Machine-learning estimates.

Mn3In3Ni2 (space group P4/mmm), (110) surface by ML-r2SCAN meta-GGA → work function φ 4.32 eV
NaCu4P2 (space group R-3m), (01-12) facet by ML-r2SCAN+rVV10 → work function φ 4.18 eV
Sc2CuN (space group Cmcm), (011) facet by ML-r2SCAN meta-GGA → work function φ 3.18 eV
ScRh2Se4 (space group C2/m), (22-1) facet by ML-r2SCAN+rVV10 → work function φ 5.08 eV
Sr2Mn5Ga5Cu4 (space group Immm), (013) surface by ML-r2SCAN meta-GGA → work function φ 3.53 eV
TlSbTe (space group C2/m), (101) facet by ML-r2SCAN meta-GGA → work function φ 4.29 eV
Tm2InTe (space group Cmcm), (011) facet by ML-r2SCAN meta-GGA → work function φ 3.57 eV
Hf3Th2Mn3Al17 (space group Cccm), (110) surface by ML-r2SCAN meta-GGA → work function φ 4.21 eV